Formula  Space group  Method  Remark  Result
Li2SiF6  Fm-3m  ML-r²SCAN  -  εs 6.7
interface between RhSi and GaAs(110)  -  ML-r²SCAN  -  interface energy E_int 1.26 J m⁻²
cubic CeO2(111)/tetragonal SnO2(110)  -  ML-r2SCAN+rVV10 with HSE06 band edges  -  barrier height for holes going from CeO2 to SnO2 0.36 eV
film of Pb3Ir on HfO2  -  ML-r²SCAN  a learned potential made the glass  unrelaxed work of adhesion 0.23 J m⁻²